Estimates only: a machine-learned model predicted what each named method would give, and no value below is a calculation or measurement. Some random noise has been added.

The table lists the surrogate r2SCAN meta-GGA dopant segregation energy (positive if the dopant prefers the semiconductor interior to every interface site) for Bi on a host lattice site at an interface site in the Be/Ge(110) stack (remark: an idealized interface) as -1.06 eV.
Next is an extra Zn atom between lattice sites at the interface of Si(110) with an overlayer of Ta5B6 (remark: an idealized interface), where surrogate r2SCAN meta-GGA puts the best-site segregation energy (interface minus semiconductor interior) at about -1.8 eV.
The predicted segregation energy (negative when the best interface site is more stable than a site inside the semiconductor) for Ge occupying one Si site where BeAu (relaxed from COD 1510595) meets Si(100) (remark: an idealized interface), using surrogate r2SCAN meta-GGA, is about 0.08 eV.
For the As-on-Si substitution at the boundary between Si(100) and a film of Hf3Si2 (U3Si2 type) (remark: an idealized interface), the segregation energy (dopant energy at the best interface site minus that inside the semiconductor) at the surrogate r2SCAN meta-GGA level of theory is about -0.66 eV.
Based on surrogate r2SCAN meta-GGA, the energy of segregation (dopant at the optimal interface site minus dopant in the semiconductor) for the Cl interstitial at the interface of Al on Si(110) (remark: an idealized interface) is estimated at about -4.2 eV.
Evaluating the interface segregation energy (referenced to the dopant inside the semiconductor, negative if the best interface site attracts it) for Mo3P (relaxed from COD 4333614) on Si(111) with the Cl interstitial at the interface (remark: an idealized interface) with surrogate r2SCAN meta-GGA gives -1.6 eV.
Turning to a single S atom replacing Si at the buried interface of a-Ta0.8B0.2O2.3-covered Si3Ge(001) (remark: an idealized interface; a learned potential made the glass), the surrogate r2SCAN meta-GGA segregation energy (energy change on moving the dopant from inside the semiconductor to its most stable interface site) amounts to -1.4 eV.
This section concerns As occupying one Si site placed at the Sn-on-Si(100) interface (remark: an idealized interface), whose energy of segregation (dopant at the optimal interface site minus dopant in the semiconductor) in surrogate r2SCAN meta-GGA is -1.1 eV.
The surrogate r2SCAN meta-GGA functional places the best-site segregation energy (interface minus semiconductor interior) for a substitutional Zn atom at the Ca5Si3/Ge(100) interface (remark: an idealized interface) at -1.03 eV.
Density functional theory with surrogate r2SCAN meta-GGA puts the segregation energy (dopant energy at the best interface site minus that inside the semiconductor) for an interstitial vanadium atom at the buried interface of MgIn (relaxed from COD 1538230)-covered Si(100) (remark: an idealized interface) at about -1.1 eV.
This section concerns In on the Si sublattice at the buried interface of NbC-covered SiGe(110) (remark: an idealized interface), whose interface segregation energy in surrogate r2SCAN meta-GGA is -0.89 eV.
The surrogate r2SCAN meta-GGA prediction for the bulk-to-interface transfer energy (dopant energy at the best interface site minus that in the semiconductor) of Mg substituting for Si at the interface of Si(110) with an overlayer of Ti2Pd (relaxed from COD 1522585) (remark: an idealized interface) is about -2.4 eV.
Going by surrogate r2SCAN meta-GGA, the bulk-to-interface segregation energy for interstitial Ag placed at the PdSn3-on-SiGe(100) interface (remark: an idealized interface) should be -2.4 eV.
If you need the segregation energy (minimum dopant energy over interface sites minus its energy within the semiconductor) for a substitutional Te atom placed at the Zr5Si3 (Mn5Si3 type)-on-Si(111) interface (remark: an idealized interface), surrogate r2SCAN meta-GGA gives -2.1 eV.
In the case of an interstitial Al atom at an interface site in the Mg (hcp)/Ge(100) stack (remark: an idealized interface), the segregation energy (negative when the best interface site is more stable than a site inside the semiconductor) from surrogate r2SCAN meta-GGA is -2.3 eV.
